formula & symmetry & theory & phonon free energy at 1000 K [meV atom⁻¹] \\
\hline
O$_8$H$_4$CuN$_4$VS$_4$ & P4$_2$/mmc, No. 131 & ML-r2SCAN+rVV10 & -111 \\
Nb2O5 & Cmcm & ML-r2SCAN & -205 \\
Fe2ZnPtO6 & P-1 & ML-r2SCAN & -208 \\
Sm$_2$CdS$_4$ & Fd-3m, No. 227 & ML-r2SCAN & -402 \\
LiGaCl$_4$ & P2$_1$/c, No. 14 & ML-r2SCAN+rVV10 & -410 \\
Hf2ZrC3 & P-3m1 & ML-r2SCAN & -208 \\
KSn(SO$_4$)F & P-1, No. 2 & ML-r2SCAN & -272 \\
IBi$_4$(PO$_4$)$_3$ & R3c, No. 161 & ML-r2SCAN & -247 \\
Ca$_3$HfF$_{10}$ & Cmcm, No. 63 & ML-r2SCAN & -270 \\
Ba$_2$SrHgSb$_2$O & Immm, No. 71 & ML-r2SCAN+rVV10 & -511 \\
Ba$_3$GeNb$_{32}$O$_{56}$ & P1, No. 1 & ML-r2SCAN & -212 \\
Sr$_4$Ni$_6$F$_{19}$ & I23, No. 197 & ML-r2SCAN & -303 \\
Ag2Mn2(CO3)3 & I213 & ML-r2SCAN & -205 \\
CaCuIn & Pnma, No. 62 & ML-r2SCAN & -460 \\
Y5Rh2Au & I4/mcm & ML-r2SCAN & -509 \\
Pu$_2$Te$_9$ & C2/c, No. 15 & ML-r2SCAN+rVV10 & -572 \\